ML-r2SCAN+rVV10 gives Ta3WF8 (I4/mcm) an electron effective mass of 3.6 m_e.
ML-r2SCAN+rVV10 gives AlMgPO (P3̄1m, #162) an electron effective mass of 0.38 m_e.